Estimates, from a fitted model

# ML-estimated band gap [eV]; ML-estimated Debye temperature [kelvins]; ML-estimated volume per atom [Å³]
Pr2CoO4: 2.74 386 13.3
In0.53Ga0.296Na0.074Al0.1As: 0.96 260 26
Zr(SeO4)2: 4.59 379 13.4
Sm1.96Tb0.04O3: 4.88 370 15.6
Ga2P4Sr3: 1.61 309 25
Sr3CdSb2O9 (P-1, No. 2): 3.95 398 13.5
Cs2Ba3(V2O7)2: 3.10 250 18.5
Cu4P2.7As0.3Se4: 1.53 241 19.7